Q: What does ML-r²SCAN+rVV10 give for a GdScO3(001)/Y4C5(110) stack?
A: The shortest distance across the interface is 2.2 Å.

Q: What does ML-r²SCAN shifted to the HSE06 gap give for AuCu2TeO6 (P-1, #2)?
A: The birefringence Δn at 589 nm is 1.0.

Task: estimate the ML-DFT (r2SCAN) result for CrP2 (C2/m, #12).
Answer: magnetization M 0.00 μ_B/atom

Q: What does ML-DFT (r2SCAN) give for La8AsCa3Te4 (R-3m)?
A: The real part of the dielectric function at 633 nm is -1.

Task: estimate the ML-DFT (r2SCAN) result for PdGaYAs2 (P4/nmm, #129).
Answer: smallest principal value of unscreened ħω_p 2.1 eV

Q: What does ML-DFT (r2SCAN) give for ZnCo2Ta2 (P4/mbm, #127)?
A: The crystallographic density D_x is 13 g/cm3.

Task: estimate the ML-DFT (r2SCAN) result for AuPdSn (P63/mmc).
Answer: DOS at the Fermi level 0.31 per eV per atom

Task: estimate the ML-DFT (r2SCAN) result for CuMn3Sc2 (P-3m1, #164).
Answer: electrical resistivity times electron MFP 23 ×10⁻¹⁶ Ω m²

Q: What does ML-r²SCAN+rVV10 give for CoAl(110)/ReO3(110)?
A: The interfacial distance is 1.1 Å.

Q: What does ML-r²SCAN+rVV10 give for Bi6Ni3Sr8P2 (R3m, #160)?
A: The interband contribution to ε_2 at 1.25 eV is 9.

Task: estimate the ML-r²SCAN shifted to the HSE06 gap result for CeRb2K3Cl9 (P-3m1, #164).
Answer: ordinary index n_o at 589 nm (E ⊥ c) 1.7

Task: estimate the ML-r²SCAN+rVV10 result for CuZn(110)/ZrN(110) (remark: this method failed a lab check).
Answer: work of adhesion (capped at twice the metal surface energy) 2.8 J/m²